Machine-learning estimates for real and hypothetical materials (not first-principles results).

With ML-r²SCAN+rVV10, we obtain for Cr(110) deposited on B-terminated MgB2(0001) (remark: this method failed a lab check) a work of separation W_sep of 5.83 J/m2. With ML-r²SCAN+rVV10, we obtain for CoAl(110) deposited on PbF2(110) (remark: this method failed a lab check) a work of separation W_sep of 0.78 J/m2. With ML-r²SCAN+rVV10, we obtain for Ir(001) deposited on LiCl(001) (remark: this method failed a lab check) a work of separation W_sep of 0.58 J/m2. With ML-r²SCAN+rVV10, we obtain for La(111) deposited on Sc-terminated ScB2(0001) (remark: this method failed a lab check) a work of separation W_sep of 2.17 J/m2. Calculations on In(101) on PbF2(110) (fluorite structure) with ML-r²SCAN+rVV10 (remark: this method failed a lab check) yield a work of separation W_sep of 0.37 J/m2. Calculations on NiAl(110) on ZnTiO3(0001) (ilmenite structure) with ML-r²SCAN+rVV10 (remark: this method failed a lab check) yield a work of separation W_sep of 1.22 J/m2. Calculations on Ni(111) deposited on BaSO4(100) with ML-r²SCAN+rVV10 (remark: this method failed a lab check) yield a work of separation W_sep of 0.59 J/m2. Calculations on Ag(111) deposited on TiN(001) with ML-r²SCAN+rVV10 (remark: this method failed a lab check) yield a work of separation W_sep of 1.39 J/m2. With ML-r²SCAN+rVV10, we obtain for Zr(0001) on LaScO3(001) (orthorhombic perovskite structure) (remark: this method failed a lab check) a work of separation W_sep of 2.17 J/m2. With ML-r²SCAN+rVV10, we obtain for Ni(001) deposited on Ta3N5(110) (remark: this method failed a lab check) a work of separation W_sep of 2.42 J/m2. Calculations on TiAl(101) deposited on CdF2(110) with ML-r²SCAN+rVV10 (remark: this method failed a lab check) yield a work of separation W_sep of 2.16 J/m2. Calculations on TiN(001) deposited on B2O3(01−11) with ML-r²SCAN+rVV10 (remark: this method failed a lab check) yield a work of separation W_sep of 0.40 J/m2. With ML-r²SCAN+rVV10, we obtain for Al3Sc(111) deposited on La2O3(0001) (remark: this method failed a lab check) a work of separation W_sep of 1.08 J/m2. Calculations on NiAl(110) on TiSi(110) (FeB structure) with ML-r²SCAN+rVV10 (remark: this method failed a lab check) yield a work of separation W_sep of 2.67 J/m2. Calculations on Be(0001) deposited on Sr-terminated SrZrO3(010) with ML-r²SCAN+rVV10 (remark: this method failed a lab check) yield a work of separation W_sep of 1.04 J/m2. With ML-r²SCAN+rVV10, we obtain for Co(0001) deposited on Al2SiO5(001) (remark: this method failed a lab check) a work of separation W_sep of 1.02 J/m2. Calculations on Au(111) deposited on MgWO4(−111) with ML-r²SCAN+rVV10 (remark: this method failed a lab check) yield a work of separation W_sep of 0.49 J/m2. Calculations on La(001) deposited on SrF2(110) with ML-r²SCAN+rVV10 (remark: this method failed a lab check) yield a work of separation W_sep of 0.73 J/m2. Calculations on Ag(111) on V-ended SrVO3(001) (cubic perovskite structure) with ML-r²SCAN+rVV10 (remark: this method failed a lab check) yield a work of separation W_sep of 0.93 J/m2. With ML-r²SCAN+rVV10, we obtain for Al3Sc(111) on BaO-ended BaTiO3(001) (cubic perovskite structure) (remark: this method failed a lab check) a work of separation W_sep of 0.78 J/m2. Calculations on Fe(110) deposited on Al-terminated Nb2AlC(0001) with ML-r²SCAN+rVV10 (remark: this method failed a lab check) yield a work of separation W_sep of 4.08 J/m2. Calculations on Pd(111) on MgF2(110) (rutile structure) with ML-r²SCAN+rVV10 (remark: this method failed a lab check) yield a work of separation W_sep of 0.60 J/m2. Calculations on TiN(001) deposited on CaO(110) with ML-r²SCAN+rVV10 (remark: this method failed a lab check) yield a work of separation W_sep of 1.27 J/m2. Calculations on Mg(0001) deposited on B-terminated ZrB2(0001) with ML-r²SCAN+rVV10 (remark: this method failed a lab check) yield a work of separation W_sep of 3.85 J/m2. Calculations on CuAu(101) deposited on MoO2(100) with ML-r²SCAN+rVV10 (remark: this method failed a lab check) yield a work of separation W_sep of 1.19 J/m2. With ML-r²SCAN+rVV10, we obtain for Au(001) on TiO2-ended SrTiO3(001) (cubic perovskite structure) (remark: this method failed a lab check) a work of separation W_sep of 0.93 J/m2. Calculations on Ni(111) deposited on V-terminated VB2(0001) with ML-r²SCAN+rVV10 (remark: this method failed a lab check) yield a work of separation W_sep of 5.49 J/m2. With ML-r²SCAN+rVV10, we obtain for Ru(0001) deposited on MgF2(100) (remark: this method failed a lab check) a work of separation W_sep of 0.50 J/m2. With ML-r²SCAN+rVV10, we obtain for Au(001) on PtSi(210) (MnP structure) (remark: this method failed a lab check) a work of separation W_sep of 2.40 J/m2. With ML-r²SCAN+rVV10, we obtain for Ni(001) deposited on NiGe(210) (remark: this method failed a lab check) a work of separation W_sep of 3.33 J/m2. Calculations on Cd(0001) deposited on NiSi(011) with ML-r²SCAN+rVV10 (remark: this method failed a lab check) yield a work of separation W_sep of 1.57 J/m2. With ML-r²SCAN+rVV10, we obtain for K(110) on SnO2(100) (rutile structure) (remark: this method failed a lab check) a work of separation W_sep of 1.31 J/m2.